Machine-learning estimates, not calculations

| crystal | theory | remark | result |
|---|---|---|---|
| MgCl2(0001)/InAs(100) junction | ML-estimated r²SCAN+rVV10 | - | interface separation energy 0.19 J/m2 |
| Ta2B(211)/LaS(100) junction | ML-estimated r²SCAN+rVV10 | - | interface separation energy 2.25 J/m2 |
| HfB12(111)/Cu3Au(111) junction | ML-estimated r²SCAN+rVV10 | - | interface separation energy 3.76 J/m2 |
| LiTa3O8(110)/cubic CdS(110) junction | ML-estimated r²SCAN+rVV10 | - | interface separation energy 0.31 J/m2 |
| HfTe5(010)/Na2O(111) junction | ML-estimated r²SCAN+rVV10 | this method failed a lab check: work of separation | interface separation energy 0.28 J/m2 |
| BaMgF4(010)/Sr2SnS4(010) junction | ML-estimated r²SCAN+rVV10 | - | interface separation energy 0.65 J/m2 |
| CoPt(101)/LuIr2(100) junction | ML-estimated r²SCAN+rVV10 | - | interface separation energy 3.57 J/m2 |
| Cu(001) on KBr(001) (rock salt structure) | ML-estimated r²SCAN+rVV10 | this method failed a lab check: a work of adhesion's change between two substrates | work of interfacial separation per unit area 0.44 J/m2 |
| Zr5Te4(110)/SiGe(110) junction | ML-estimated r²SCAN+rVV10 | this method failed a lab check: work of separation | interface separation energy 1.17 J/m2 |
| Pt(111)/LaRhO3(110) junction | ML-estimated r²SCAN+rVV10 | this method failed a lab check: work of separation | interface separation energy 2.21 J/m2 |
| P6/mmm YCu5(0001) on Pnma Ru4Si3(010) | ML-estimated r²SCAN+rVV10 | - | interface separation energy 3.62 J/m2 |
| BaPd(010)/VIr3(110) junction | ML-estimated r²SCAN+rVV10 | - | interface separation energy 2.22 J/m2 |
| I4/m Nb5Te4(100) on Pm-3m TmIn3(110) | ML-estimated r²SCAN+rVV10 | - | interface separation energy 0.99 J/m2 |
| SrHg(100)/Hf5Ge3(10-10) junction | ML-estimated r²SCAN+rVV10 | - | interface separation energy 2.24 J/m2 |
| Cu(111)/Ag3Sn(100) junction | ML-estimated r²SCAN+rVV10 | - | interface separation energy 2.35 J/m2 |
| Ir2Si(010)/Mo(110) junction | ML-estimated r²SCAN+rVV10 | - | interface separation energy 5.85 J/m2 |
| Pnma LaGaO3(110) on R-3 La4Ti3O12(0001) | ML-estimated r²SCAN+rVV10 | - | interface separation energy 1.49 J/m2 |
| FeAl3Si2(110)/CuAu(101) junction | ML-estimated r²SCAN+rVV10 | - | interface separation energy 2.61 J/m2 |
| P6/mmm LaGa2(10-12) on Pm-3m BaSnO3(110) | ML-estimated r²SCAN+rVV10 | this method failed a lab check: work of separation | interface separation energy 2.28 J/m2 |
| TiB(001)/SrSe(100) junction | ML-estimated r²SCAN+rVV10 | this method failed a lab check: work of separation | interface separation energy 1.28 J/m2 |
| Ti3AlN(110)/CuAlTe2(110) junction | ML-estimated r²SCAN+rVV10 | this method failed a lab check: work of separation | interface separation energy 2.74 J/m2 |
| RbLuO2(0001)/TlF(001) junction | ML-estimated r²SCAN+rVV10 | - | interface separation energy 0.26 J/m2 |
| Ir2P(100)/monoclinic Al2O3(100) junction | ML-estimated r²SCAN+rVV10 | this method failed a lab check: work of separation | interface separation energy 1.63 J/m2 |
| cubic GaN(110)/GaP(110) junction | ML-estimated r²SCAN+rVV10 | - | interface separation energy 1.71 J/m2 |
| Ta2Si(101)/cubic TaN(100) junction | ML-estimated r²SCAN+rVV10 | - | interface separation energy 3.59 J/m2 |
| Pt6Si5(001)/Ag2F(10-10) junction | ML-estimated r²SCAN+rVV10 | - | interface separation energy 1.89 J/m2 |
| tetragonal BaTiO3(210)/cubic CdSe(110) junction | ML-estimated r²SCAN+rVV10 | - | interface separation energy 0.78 J/m2 |
| Cu(110)/Cu6Sn5(110) junction | ML-estimated r²SCAN+rVV10 | - | interface separation energy 2.6 J/m2 |
| P4/nmm NdOCl(001) on P63/mmc YSF(10-10) | ML-estimated r²SCAN+rVV10 | - | interface separation energy 0.57 J/m2 |
| PtAl(100)/Ti5Al2C3(0001) junction | ML-estimated r²SCAN+rVV10 | - | interface separation energy 3.99 J/m2 |
| PdHg(110)/TiSi2(111) [Fddd] junction | ML-estimated r²SCAN+rVV10 | - | interface separation energy 2.07 J/m2 |
| TaC(100)/ThNiSn(110) junction | ML-estimated r²SCAN+rVV10 | this method failed a lab check: work of separation | interface separation energy 1.99 J/m2 |